Estimated by a model fitted to DFT

Na(110) on MgTiO3(0001) (ilmenite structure) by ML-r²SCAN+rVV10 (remark: this method failed a lab check: a work of adhesion's change between two substrates) -> W_sep 1.02 J m-2
cubic ScPt3(110) covered by tetragonal WSi2(110) by ML-r²SCAN+rVV10 -> W_sep 4.66 J m-2
cubic CoSi2(110) covered by cubic MgAg(110) by ML-r²SCAN+rVV10 -> W_sep 2.33 J m-2
ZrSi2-type HfGe2(021) covered by cubic AuZn(100) by ML-r²SCAN+rVV10 -> W_sep 2.03 J m-2
P63/mmc SrCuAs(0001) on P-62m CaAgAs(0001) by ML-r²SCAN+rVV10 -> W_sep 1.86 J m-2
CsCl-type NdZn(100) covered by fcc Th(100) by ML-r²SCAN+rVV10 -> W_sep 2.49 J m-2
tetragonal Ni3P(110) covered by rutile IrO2(110) by ML-r²SCAN+rVV10 -> W_sep 1.95 J m-2
B20 PdGa(100) covered by rock-salt HgPo(100) by ML-r²SCAN+rVV10 -> W_sep 1.35 J m-2
M-LiTa3O8(110) covered by rhombohedral GeTe(11-20) by ML-r²SCAN+rVV10 -> W_sep 0.4 J m-2
delafossite PtCoO2(11-20) covered by fcc Rh(100) by ML-r²SCAN+rVV10 -> W_sep 3.1 J m-2
R-3m PtCoO2(0001) on R-3m B(10-11) by ML-r²SCAN+rVV10 (remark: this method failed a lab check: work of separation) -> W_sep 5.58 J m-2
spinel MgIn2S4(100) covered by CsCl-type LiTl(100) by ML-r²SCAN+rVV10 (remark: this method failed a lab check: work of separation) -> W_sep 1.57 J m-2
Fm-3m DyH2(111) on P21/m Ir4Si5(100) by ML-r²SCAN+rVV10 -> W_sep 2.37 J m-2
cubic RuAl(110) covered by tetragonal Co2B(110) by ML-r²SCAN+rVV10 -> W_sep 4.37 J m-2
rock-salt LiI(110) covered by cubic LaPd3(111) by ML-r²SCAN+rVV10 (remark: this method failed a lab check: work of separation) -> W_sep 0.76 J m-2
Fd-3m YNi2(110) on P42/mnm MoO2(001) by ML-r²SCAN+rVV10 -> W_sep 2.87 J m-2
P6/mmm YCu5(10-10) on P-421m AgYTe2(100) by ML-r²SCAN+rVV10 (remark: this method failed a lab check: work of separation) -> W_sep 1.55 J m-2
rhombohedral RbHoS2(10-14) covered by α-BiTaO4(010) by ML-r²SCAN+rVV10 -> W_sep 0.48 J m-2
tetragonal MnGa(001) covered by C15 LuIr2(100) by ML-r²SCAN+rVV10 -> W_sep 4.2 J m-2
Ca(111) in contact with La2SiO5(−101) (X1 oxyorthosilicate type) by ML-r²SCAN+rVV10 (remark: this method failed a lab check: a work of adhesion's change between two substrates) -> W_sep 1.01 J m-2
I4/m Hf5Te4(110) on Pnma TiSi(110) by ML-r²SCAN+rVV10 -> W_sep 1.4 J m-2
antifluorite K2Te(111) covered by tetragonal PtS(101) by ML-r²SCAN+rVV10 -> W_sep 0.42 J m-2
P63mc MoN(10-10) on I-42m Cu2CdGeSe4(001) by ML-r²SCAN+rVV10 (remark: this method failed a lab check: work of separation) -> W_sep 0.93 J m-2
cubic RbAu(110) covered by cubic Li2Te(111) by ML-r²SCAN+rVV10 -> W_sep 0.44 J m-2
Pm-3n V3Ge(110) on Fm-3m Li3Sb(100) by ML-r²SCAN+rVV10 (remark: this method failed a lab check: work of separation) -> W_sep 2.08 J m-2
Fd-3m ZrW2(110) on Fd-3m TiW(100) [bcc (100)] by ML-r²SCAN+rVV10 -> W_sep 5.04 J m-2
orthorhombic BaPdS2(110) covered by orthorhombic Nb5B6(010) by ML-r²SCAN+rVV10 (remark: this method failed a lab check: work of separation) -> W_sep 2.44 J m-2
hexagonal MoTe2(0001) covered by NaTl-type LiGa(100) by ML-r²SCAN+rVV10 (remark: this method failed a lab check: work of separation) -> W_sep 0.41 J m-2
cubic CsH(110) covered by fcc Ag(110) by ML-r²SCAN+rVV10 (remark: this method failed a lab check: work of separation) -> W_sep 0.86 J m-2
rutile IrO2(101) covered by hexagonal Ni3N(0001) by ML-r²SCAN+rVV10 -> W_sep 3.3 J m-2
perovskite YScO3(100) covered by rhombohedral NaLuS2(10-14) by ML-r²SCAN+rVV10 -> W_sep 1.13 J m-2
orthorhombic ScAlN2(100) [wurtzite (11-20)] covered by orthorhombic Y3Ge4(001) by ML-r²SCAN+rVV10 (remark: this method failed a lab check: work of separation) -> W_sep 1.83 J m-2